According to ML-r2SCAN+rVV10 with HSE06 band edges, R-3m RbYS2(0001) on R-3c Ba3W2O9(01-12) has a valence offset (film less substrate) of 4.0 eV.

According to ML-r2SCAN+rVV10 with HSE06 band edges, the CaTe(100) (Fm-3m)/NaYS2(10-14) (R-3m) interface has a valence offset (film less substrate) of 1.5 eV.

According to ML-r2SCAN+rVV10 with HSE06 band edges, the Ca3SnO(110) (Pm-3m)/BaAl2Te4(100) (P4/nbm) interface has a valence offset (film less substrate) of 2.5 eV.

At the ML-r2SCAN+rVV10 with HSE06 band edges level, R-3m LiCoO2(0001) on I-42d SiO2(110), fit 3 shows a valence offset (film less substrate) of 2.8 eV.

At the ML-r2SCAN+rVV10 with HSE06 band edges level, Fm-3m KF(100) on Fd-3m Ca2Ta2O7(110) shows a valence offset (film less substrate) of -3.2 eV.

At the ML-r2SCAN+rVV10 with HSE06 band edges level, the MnO(100) (Fm-3m)/NdOCl(001) (P4/nmm) interface (remark: 4f levels left out) shows a valence offset (film less substrate) of 3.3 eV.

According to ML-r2SCAN+rVV10 with HSE06 band edges, the BiOCl(001) (P4/nmm)/LiNbO2(0001) (P6_3/mmc) interface has a valence offset (film less substrate) of -3.9 eV.

According to ML-r2SCAN+rVV10 with HSE06 band edges, the Mg2PN3(100) (Cmc2_1)/InGaO3(10-10) (P6_3/mmc) interface has a valence offset (film less substrate) of 1.9 eV.

According to ML-r2SCAN+rVV10 with HSE06 band edges, the PbS(100) (Fm-3m)/TaON(11-1) (P2_1/c) interface has a valence offset (film less substrate) of 2.1 eV.

At the ML-r2SCAN+rVV10 with HSE06 band edges level, the CdCl2(0001) (R-3m)/PbCl2(100) (Pnma) interface, fit 2 shows a valence offset (film less substrate) of -0.6 eV.

According to ML-r2SCAN+rVV10 with HSE06 band edges, C2/c Al2Ge2O7(100) on F-43m ZnS(110) has a valence offset (film less substrate) of -2.0 eV.

According to ML-r2SCAN+rVV10 with HSE06 band edges, the Ge(100) (Fd-3m)/CuAlS2(110) (I-42d) interface has a valence offset (film less substrate) of 1.6 eV.

At the ML-r2SCAN+rVV10 with HSE06 band edges level, Ia-3 Gd2O3(110) on Cmc21 Mg2PN3(100) (remark: 4f levels left out) shows a valence offset (film less substrate) of -2.0 eV.

At the ML-r2SCAN+rVV10 with HSE06 band edges level, the Gd3NbO7(010) (Cmcm)/SrGd2O4(100) (Pnma) interface (remark: 4f levels left out) shows a valence offset (film less substrate) of 0.1 eV.

At the ML-r2SCAN+rVV10 with HSE06 band edges level, the AlAs(110) (F-43m)/ZnSiAs2(110) (I-42d) interface shows a valence offset (film less substrate) of -0.5 eV.

According to ML-r2SCAN+rVV10 with HSE06 band edges, the SrHfO3(001) (Pnma)/Si(100) (Fd-3m) interface, fit 4 has a valence offset (film less substrate) of -4.0 eV.

According to ML-r2SCAN+rVV10 with HSE06 band edges, the KErS2(10-14) (R-3m)/Tl2O(0001) (R-3m) interface (remark: 4f levels left out) has a valence offset (film less substrate) of -0.4 eV.

At the ML-r2SCAN+rVV10 with HSE06 band edges level, the Sr2Ge(001) (Pnma)/BiVO4(010) (Pbcn) interface shows a valence offset (film less substrate) of 3.1 eV.

According to ML-r2SCAN+rVV10 with HSE06 band edges, the AlGaAs2(100) (P-4m2) [zincblende (110)]/CsF(100) (Fm-3m) interface has a valence offset (film less substrate) of 2.5 eV.

According to ML-r2SCAN+rVV10 with HSE06 band edges, the KI(110) (Fm-3m)/BaAu2O4(112) (I4_1/a) interface has a valence offset (film less substrate) of -0.2 eV.

At the ML-r2SCAN+rVV10 with HSE06 band edges level, the CuInO2(11-20) (R-3m)/AlAs(110) (F-43m) interface shows a valence offset (film less substrate) of -0.6 eV.

At the ML-r2SCAN+rVV10 with HSE06 band edges level, Pnma BaSi2O5(100) on F-43m ZnS(111)A shows a valence offset (film less substrate) of -2.1 eV.

At the ML-r2SCAN+rVV10 with HSE06 band edges level, the SnF3(100) (Fm-3m)/Cu2ZnSnS4(100) (I-4) interface shows a valence offset (film less substrate) of -2.0 eV.

According to ML-r2SCAN+rVV10 with HSE06 band edges, the InGaP2(001) (P-4m2) [zincblende (100)]/Cu2ZnSnS4(001) (I-4) interface, fit 2 has a valence offset (film less substrate) of 0.2 eV.

According to ML-r2SCAN+rVV10 with HSE06 band edges, P-3m1 PtS2(0001) on Fd-3m ZnGa2O4(100) has a valence offset (film less substrate) of 3.0 eV.

According to ML-r2SCAN+rVV10 with HSE06 band edges, the TcP3(100) (Pnma)/AgYTe2(001) (P-42_1m) interface has a valence offset (film less substrate) of -0.1 eV.

At the ML-r2SCAN+rVV10 with HSE06 band edges level, the ZnSe(110) (F-43m)/YOF(0001) (R-3m) interface shows a valence offset (film less substrate) of 2.2 eV.

According to ML-r2SCAN+rVV10 with HSE06 band edges, the ZrO2(210) (Pca2_1)/CaNb2O4(010) (Pbcm) interface has a valence offset (film less substrate) of -4.5 eV.

According to ML-r2SCAN+rVV10 with HSE06 band edges, the MgCl2(0001) (P-3m1)/BAs(110) (F-43m) interface, fit 3 has a valence offset (film less substrate) of -3.6 eV.

At the ML-r2SCAN+rVV10 with HSE06 band edges level, the La2Pd2O5(110) (P4_2/m)/YScO3(001) (Pnma) interface shows a valence offset (film less substrate) of 0.9 eV.

According to ML-r2SCAN+rVV10 with HSE06 band edges, the AuBr(001) (P4_2/ncm)/TeO3(10-11) (R-3c) interface has a valence offset (film less substrate) of 2.5 eV.

According to ML-r2SCAN+rVV10 with HSE06 band edges, the SmSF(001) (P4/nmm)/ScAlO3(100) (Pnma) interface (remark: 4f levels left out) has a valence offset (film less substrate) of 1.6 eV.